Surrogate-model predictions for known or invented materials:

Within ML-r²SCAN, the (20-1) facet of La8RuIrPt2 (P2/m) is found to have a work function of 2.75 eV.

Within ML-r2SCAN+rVV10, 1L SnSe2/Pd(100) is found to have a unrelaxed work of separation of 2.59 J/m².

Within ML-r²SCAN, the (061) facet of LiHgPb2 (Cmmm) is found to have a work function of 3.75 eV.

The (110) surface of CrNbF6 (P-1) (from the bulk band edges) was studied in ML-r2SCAN+U, where its ionization potential equals 4.99 eV.

Ni5O5·H2O (P-1) was studied in ML-r2SCAN+U, where its estimated band gap equals 2.94 eV.

Within ML-r²SCAN, LuAlO3 (P63/mmc) (remark: without LO-TO splitting) is found to have a highest zone-center phonon of 812 cm-1.

1L SnS/ZrSiSe was studied in ML-r2SCAN+rVV10 with HSE06 band edges (remark: this method failed a lab check), where its electron barrier equals 1.71 eV.

Within ML-r²SCAN, the (110) surface of Sr2OTe (I-42d) is found to have an ionization potential of 4.13 eV.